Estimated by a model fitted to DFT

4H-SiC (space group P63mc), nearest-neighbour pair of Be at a site normally held by C and a single As atom replacing Si
functional: surrogate HSE06
complex binding energy for total charge -1: 1.91 eV

monoclinic HfO2 (space group P21/c), nearest-neighbor pair of an O_i interstitial and K replacing a Hf atom
functional: estimated HSE06
pair binding energy at total charge -1: 1.57 eV